We used a machine-learned model to estimate what the named method would give for every value below; these are not calculations or measurements. Some random noise has been added.

For the Li_i defect at the interface of RhSi on Si (110) (remark: an idealized interface), the solute segregation energy (energy with the dopant at its preferred interface site less that with it in the semiconductor) at the ML-predicted r²SCAN level of theory is about -1.2 eV.
ML-predicted HSE06 puts the E_bind (neutral pair from neutral constituents, energy cost of separating the pair) for V_B-Cl_i in c-boron nitride at about 9.2 eV.
For substitutional arsenic at the interface of Pd2Ge on SiGe (100) (remark: an idealized interface), the segregation energy (final minus initial energy as the dopant leaves the semiconductor interior for the best interface site) expected from ML-predicted r²SCAN is about -0.9 eV.
Checked the ML-predicted r²SCAN relaxed work of separation for Sn (100) on ζ-Fe2N-type W2C (111) with 6.1e14 fluorine atoms per square centimetre where the two meet (remark: not checked against measurements) and got 0.44 J/m^2.
What does ML-predicted r²SCAN give for the relaxed work of separation (impurity left on the energetically preferred surface) of the Ni (111)/matlockite-type LaOBr (001) interface with carbon at a coverage of 0.33 ML (remark: not checked against measurements)? about 0.1 J/m^2.
The segregation energy (final minus initial energy as the dopant leaves the semiconductor interior for the best interface site) obtained with ML-predicted r²SCAN for interstitial vanadium at the junction of HfSn (relaxed from COD 2310242) and Si (100) (remark: an idealized interface) is about -2.45 eV.
Property: separation energy per unit area (after relaxation, impurity kept on the side that minimizes the energy); system: the Au (001)-on-rock salt-type NaCl (001) interface carrying a sheet density of 6.5e14 carbon atoms per cm² (remark: this method failed a lab check: a work of adhesion's change between two substrates); ML-predicted r2SCAN+rVV10 value: 0.3 J/m^2.
If ML-predicted r²SCAN is used for the Mg_Si substitutional defect in the interfacial region of LaGa2/Si (100) (remark: an idealized interface), the resulting dopant segregation energy (positive if the dopant prefers the semiconductor interior to every interface site) is -3.4 eV.
For magnesium occupying one Si site at the interface of SiGe (110) with an overlayer of Pd (remark: an idealized interface), the bulk-to-interface transfer energy (dopant energy at the best interface site minus that in the semiconductor) at the ML-predicted r²SCAN level of theory is -2.6 eV.
The binding energy E$_b$ (positive means attraction) for neutral defects that ML-predicted HSE06 assigns to the (Ag$_{\mathrm{i}}$–As$_{\mathrm{O}}$) defect complex in HfSiO$_4$ (#141) is 4.84 eV.
Modelling O on Ge's site next to interstitial Pd in zinc-blende SiGe (F-43m, an ordered alloy) with ML-predicted HSE06, one finds that the binding energy for neutral defects (positive if bound) is 1.6 eV.
Modelling a vacancy with four Be on neighbouring lattice sites in diamond-cubic Ge (Fd-3m) with vanadium at an interstitial site attached with ML-predicted HSE06, one finds that the sequential binding energy (energy with which the preformed neutral cluster holds one further neutral interstitial) is about 2.32 eV.
The value we adopt for the ML-predicted r2SCAN+rVV10 relaxed work of separation (impurity left on the energetically preferred surface) of rock salt-type VN (110) covered first with 10.1 hydrogen atoms per square nanometre and then with Ni (111) (remark: this method has passed no lab check, and failed one on pairs that react) is 2.57 J/m^2.
For P on O's site next to interstitial Cu in MgO (Fm-3m), the ML-predicted HSE06 binding energy (positive if they attract) (between neutral defects) is 5.6 eV.
